Output of a DFT surrogate for known or invented materials

Compound & Symmetry & System & Theory & Remark & (+/0) CTL above the VBM [eV] \\
\hline
zinc silicon nitride & P2$_{1}$/m & N$_{\mathrm{Zn}}$ center & ML-DD-RSH-CAM & further charges may be stable & 1.9 \\
MgSn2O5 & Cmcm & Sb on Sn's site & ML-DD-RSH-CAM & further charges may be stable & 5.2 \\
PtIn$_{6}$Ge$_{2}$O$_{9}$ & Fm$\bar{3}$m & C$_{\mathrm{O}}$ center & ML-r2SCAN with HSE06 band edges & further charges may be stable & 1.2 \\
copper tantalum telluride & P$\bar{4}$3m & Mg$_{\mathrm{Cu}}$ center & ML-HSE06 hybrid DFT & further charges may be stable & 1.2 \\